Estimates from a network trained on simulations for possibly hypothetical materials.

According to ML-r²SCAN, trigonal Al3 Ga2 Ge4 (P3m1) has a volume-normalized absorption cross section of a small nanosphere in water (700–1350 nm) of 4.0 μm²/μm³.
At the ML-r2SCAN+rVV10 level, triclinic Ag1 Hg2 I5 (P1) shows a c-axis electron effective mass of 0.4 m_e.
According to ML-HSE06, orthorhombic As2 Ba1 O5 (Pmmn) has a refractive index (RI) of 1.8.
According to ML-r2SCAN + SOC, monoclinic Cu2 Pb1 S2 (P2/c) has a valence-band spin-splitting strength α_v of 0.000 eV Å.
At the ML-r²SCAN level, cubic ordered In7Te0.6S0.4 (Pm-3m) shows a v_l of 2.9 km s⁻¹.
At the ML-r2SCAN+U level, monoclinic Fe1 H2 P2 S7 (C2/c) shows a vibrational free energy at 100 K of 76 meV/atom.
At the ML-r²SCAN level, orthorhombic B1 Cr1 Sn2 (Cmcm) shows an atomisation energy per atom including spin-orbit effects of 3.8 eV atom⁻¹.
At the ML-r²SCAN level, tetragonal Hg4 Ni1 Ti5 (P4/mmm) shows an interband imaginary permittivity ε″ at 2 eV of 17.
According to ML-r²SCAN, monoclinic In2 Na4 Pt1 (C2/m) has an unscreened plasma energy (minimum over polarisation directions) of 2.6 eV.
According to ML-r²SCAN, hexagonal Au6 Ca1 Ge4 (P-6m2) has a reflectance at 450 nm of 57 %.
At the ML-r2SCAN+rVV10 level, tetragonal Ba2 Bi8 Hf4 In5 Te4 (I4/mmm) shows a reflectance at 450 nm of 50 %.
According to ML-r²SCAN, tetragonal In1 Ti1 Zr2 (P4/mmm) has an unscreened Drude plasma frequency ħω_p of 2.6 eV.